At the ML-r²SCAN level, Ca2Sc4Mn6Al3GaCo2 (C2/m) shows an A^U of 0.5.

At the ML-r²SCAN level, Rb2KHoF6 (P2_1/c) shows an A^U of 0.7.

At the ML-r²SCAN level, Mg2Co2Si3SnIr4 (Cmcm) shows an A^U of 0.4.

At the ML-r²SCAN level, Mg2Zn2Ga4S3O3 (Pm) shows an A^U of 1.0.

At the ML-r²SCAN level, ZrTiIr4Zn2 (P4/mmm) shows an A^U of 0.4.

According to ML-r²SCAN, Sr10Ni2Ir7Rh (R3m) has an A^U of 1.5.

According to ML-r²SCAN, Mn3ZnN (Pm-3m) has an A^U of 0.12.

According to ML-r²SCAN, MnIrSbO6 (P-1) has an A^U of 1.0.

At the ML-r²SCAN+rVV10 level, GaBi2 (P1) shows an A^U of 3.

At the ML-r²SCAN level, Rh2IrIn3 (Cmmm) shows an A^U of 0.9.

According to ML-r²SCAN+U, Mn3Te2Sb(PO4)6 (P1) has an A^U of 1.3.

At the ML-r²SCAN level, Te4AuC2S (P-6m2) shows an A^U of 5.

At the ML-r²SCAN level, TiIn6Mo2 (Cmcm) shows an A^U of 0.4.

According to ML-r²SCAN, CaPb3Se4 (Cmmm) has an A^U of 1.2.

At the ML-r²SCAN level, BaPdZnSi2 (I-4m2) shows an A^U of 0.3.

At the ML-r²SCAN level, Ca9HfZr2Ti6N18 (C2/m) shows an A^U of 0.07.

According to ML-r²SCAN+rVV10, HgSb6Se4S6 (P2/c) has an A^U of 1.6.

At the ML-r²SCAN level, ZrRu2In7 (I4/mmm) shows an A^U of 0.11.

According to ML-r²SCAN, Hf4Ru3Cu (P4/mmm) has an A^U of 0.17.

According to ML-r²SCAN, Sc3NiGe3 (C2/m) has an A^U of 0.12.

According to ML-r²SCAN, MoRu2Cu (Cmcm) has an A^U of 0.26.

According to ML-r²SCAN, Sr5Pd2In4 (Pbam) has an A^U of 0.4.

At the ML-r²SCAN level, Mg2OS (R-3m) shows an A^U of 0.12.

According to ML-r²SCAN+rVV10, ZnC4N2Se4O8F12 (P2_1/c) has an A^U of 1.1.